Estimated by a model fitted to DFT

Pm-3m AuZn(100) on Fm-3m NbC(100)
functional: surrogate r2SCAN+rVV10
ideal work of separation (W$_{sep}$): 2.79 J m⁻²

Im-3m Nb(110) on P4/mmm MnIr(112)
functional: surrogate r2SCAN+rVV10
ideal work of separation (W$_{sep}$): 4.57 J m⁻²

pyrite CoS$_2$(100) on top of tetragonal ZnSnP$_2$(100)
functional: surrogate r2SCAN+rVV10
remark: this method failed a lab check: work of separation
ideal work of separation (W$_{sep}$): 0.96 J m⁻²

Fm-3m Ag(110) on Fd-3m Lu2Ti2O7(110)
functional: surrogate r2SCAN+rVV10
remark: this method failed a lab check: work of separation
ideal work of separation (W$_{sep}$): 0.69 J m⁻²

tetragonal MnPd(001) on top of cubic ScAl$_3$(110)
functional: surrogate r2SCAN+rVV10
ideal work of separation (W$_{sep}$): 3.44 J m⁻²

Pm-3m MgPd(110) on Fm-3m PbSe(100)
functional: surrogate r2SCAN+rVV10
remark: this method failed a lab check: work of separation
ideal work of separation (W$_{sep}$): 1.13 J m⁻²

rhombohedral ZnGeO$_3$(0001) on top of orthorhombic Si$_2$N$_2$O(010)
functional: surrogate r2SCAN+rVV10
ideal work of separation (W$_{sep}$): 2.25 J m⁻²

anti-ThCr2Si2-type Gd$_2$BiO$_2$(101) on top of orthorhombic HfTe$_5$(010)
functional: surrogate r2SCAN+rVV10
ideal work of separation (W$_{sep}$): 0.83 J m⁻²

A15 Nb$_3$Te(100) on top of monoclinic TaSb$_2$(10$\bar{1}$)
functional: surrogate r2SCAN+rVV10
ideal work of separation (W$_{sep}$): 2.28 J m⁻²

orthorhombic Pd$_2$B(101) on top of hexagonal WSe$_2$(0001)
functional: surrogate r2SCAN+rVV10
remark: this method failed a lab check: work of separation
ideal work of separation (W$_{sep}$): 0.76 J m⁻²

cubic V$_3$Sb(111) on top of rhombohedral Ba$_2$NF(0001)
functional: surrogate r2SCAN+rVV10
remark: this method failed a lab check: work of separation
ideal work of separation (W$_{sep}$): 1.36 J m⁻²

cubic BaNbO$_3$(110) on top of tetragonal TiH$_2$(101)
functional: surrogate r2SCAN+rVV10
ideal work of separation (W$_{sep}$): 1.3 J m⁻²